an ML model of the study of adsorption in HSE06+D4 (starting from r2SCAN's structures) gives the (100) surface of orthorhombic Sr₂SnSi₂ [Cmmm, No. 65] an adsorption energy of H by HSE06+D4 of -0.42 eV.